ML estimates for real and hypothetical materials (not calculations)

Calculations on the GaAs0.6875Sb0.3125/Si0.96875Ge0.03125 heterojunction on a (001) InP substrate with ML-HSE06+SOC (remark: this method failed a lab check) yield a valence-band offset (GaAs0.6875Sb0.3125 minus Si0.96875Ge0.03125) of 0.2 eV.

With ML-HSE06+SOC, we obtain for Al0.3125Ga0.6875N/In0.0625Al0.3125Ga0.625N on GaN(0001) (remark: this method failed a lab check) a valence-band offset (Al0.3125Ga0.6875N minus In0.0625Al0.3125Ga0.625N) of -0.1 eV.